According to ML-r2SCAN meta-GGA, Th2Te3F2 (R3m) has a hole mass of 0.91 m_e.
According to ML-r2SCAN+rVV10, triclinic Si26H20Pa2O2S4 (P-1) has a hole mass of 6.7 m_e.
According to ML-r2SCAN+rVV10, trigonal NdSiBO5 (P31) has a hole mass of 2.69 m_e.
According to ML-r2SCAN+rVV10, tetragonal SnGaAgTe4 (I-4) has a hole mass of 0.48 m_e.
At the ML-r2SCAN meta-GGA level, hexagonal AcFrO2 (P63/mmc) shows a hole mass of 2.11 m_e.
According to ML-r2SCAN meta-GGA, SrAc2PtO5 (P4/mbm) has a hole mass of 2.34 m_e.
At the ML-r2SCAN+rVV10 level, triclinic Zn5TiB4Se6S8 (P-1) shows a hole mass of 1.78 m_e.
According to ML-r2SCAN+rVV10, SrCdSbF (P4/nmm) has a hole mass of 0.41 m_e.
At the ML-r2SCAN+rVV10 level, rhombohedral Cd4ZnMg3Te8 (R3m) shows a hole mass of 0.75 m_e.
At the ML-r2SCAN+rVV10 level, NaInSiSe4 (P2/m) shows a hole mass of 1.02 m_e.
According to ML-r2SCAN meta-GGA, monoclinic PtTl2K2O6 (C2/m) has a hole mass of 2.81 m_e.
According to ML-r2SCAN+U, tetragonal GaBiO3 (P4mm) has a hole mass of 0.95 m_e.
According to ML-r2SCAN+rVV10, Si5H7N3OS (P-1) has a hole mass of 5.6 m_e.
At the ML-r2SCAN meta-GGA level, rhombohedral Cd9Al8Mg3Se24 (R3) shows a hole mass of 2.56 m_e.
According to ML-r2SCAN+rVV10, KAsS2 (R-3m) has a hole mass of 1.73 m_e.
At the ML-HSE06 with spin-orbit coupling where it matters, averaged at 300 K, over all directions level, monoclinic NbTe2I2 (C2/m) shows a mean hole mass in HSE06 of 1.25 mₑ.
According to ML-r2SCAN meta-GGA, monoclinic CaAlF5 (C2/c) has a hole mass of 9.1 m_e.
According to ML-r2SCAN meta-GGA, monoclinic TaRhO4 (P2) has a hole mass of 2.90 m_e.
According to ML-r2SCAN+rVV10, tetragonal Sr6Te2As4Se7O3 (P422) has a hole mass of 0.56 m_e.
At the ML-r2SCAN+rVV10 level, orthorhombic Rb2TeSe2 (Cmc21) shows a hole mass of 1.45 m_e.
At the ML-r2SCAN+rVV10 level, C13H10ClI2N (C2/c) shows a hole mass of 5.2 m_e.
At the ML-r2SCAN meta-GGA level, Rb3UPu2Te6 (C2/m) shows a hole mass of 4.5 m_e.
According to ML-r2SCAN meta-GGA, trigonal BaCaHg2B2O6F2 (P-3c1) has a hole mass of 2.98 m_e.
According to ML-r2SCAN+U, tetragonal Cu2Si2O5 (I422) has a hole mass of 9.4 m_e.